Predictions of a model fitted to DFT for real and hypothetical materials (not simulated directly):

With ML-r²SCAN+rVV10 with HSE06 band edges, we obtain for orthorhombic Si2N2O(110) grown on rhombohedral Tl2O(0001) a valence offset (film less substrate) of -1.56 eV.

With ML-r²SCAN+rVV10 with HSE06 band edges, we obtain for tetragonal ThOTe(001) grown on tetragonal PrOBr(001) (remark: 4f levels left out) a valence offset (film less substrate) of 2.28 eV.